Properties predicted by machine learning for possibly hypothetical materials:

ML-r2SCAN meta-GGA gives W with Tc in solid solution (750 K) a Gibbs free energy of grain boundary segregation of -0.60 eV.
ML-r2SCAN meta-GGA gives the (0 1 0) surface plane of PuPt₃₁S₃₂ (Imm2) a surface formation energy of 1.10 J m-2.
an ML model of a dielectric-dependent hybrid+SOC predicts that the KNbO₃/PbHf₀.₂₅Zr₀.₇₅O₃ heterojunction, coherently strained to (001)-oriented Sr₀.₅Ca₀.₅HfO₃ (remark: this method failed a lab check) has a VBO (first layer − the second layer) of -0.64 eV.
ML-r2SCAN meta-GGA gives a-ZrO₂ covered by NbPt, interfacial oxygen 7 nm⁻² (remark: a learned potential made the glass) an unrelaxed work of adhesion of 3.59 J m-2.
ML-r2SCAN meta-GGA gives NpCr₃Na₄S₈ (P2₁/c) (300 K) a k_L (no isotope scattering) of 3.20 W/(m·K).
ML-r2SCAN+rVV10 predicts that ScSr₂NaI₆ (R3) has an estimated band gap of 0.71 eV.
ML-HSE06 hybrid DFT predicts that InLi₅SiGe₃Se₁₂ (C222) has an estimated band gap of 2.73 eV.
ML-RPBE gives the (0 0 1) surface plane of Cu₂Pd₉Mn (C2) an O adsorption energy (RPBE) of 1.18 eV.